# Predictions of a model fitted to DFT

MoBaF8 (space group P422, No. 89)
functional: ML-DFT (r2SCAN)
vibrational free energy (100 K): 50 meV/atom

WMo2Ga3O12F3 (space group P-1, No. 2)
functional: ML-DFT (r2SCAN)
electron mass (along c): 5 m_e

Ca14MnSi17Ni33Ge9 (space group P4mm, No. 99)
functional: ML-DFT (r2SCAN)
sunlight absorbed by an opaque piece: 43 %

aluminate sodalite Al6Ca4O12S
functional: ML-DFT (r2SCAN)
largest thickness coupling k2: 3.3 %

Al5Hf (space group R-3c, No. 167)
functional: ML-DFT (r2SCAN)
permittivity at 633 nm (ε1): -6

V6AlP3O24 (space group P-43m, No. 215)
functional: ML-DFT (r2SCAN)
vibrational free energy (50 K): 88 meV/atom

iron orthotantalate (space group Pbcn, No. 60)
functional: ML-r2SCAN+U shifted to the HSE06 gap
refractive index at 589 nm (along c): 2.4

La2GaCrO6 (space group R3)
functional: ML-r2SCAN+U and HSE06
largest shear d: 19 pC/N